Estimated by a model fitted to DFT

ML-predicted HSE06 predicts that a vanadium dopant on a Si site neighboring a K interstitial in 4H-SiC (P63mc) has a pair binding energy (E_F at midgap, isolated defects minus complex) of 0.56 eV.

ML-estimated r2SCAN gives the +3 state of Cl in interstitial configuration in GaN (wurtzite) a long-range migration barrier of 1.42 eV.